Within ML-r²SCAN and r²SCAN+rVV10, spinel MgY2Te4 is found to have a static permittivity of 12.6.
Within ML-r2SCAN meta-GGA, CsGeON [Pca2_1, no. 29] is found to have a static permittivity of 9.3.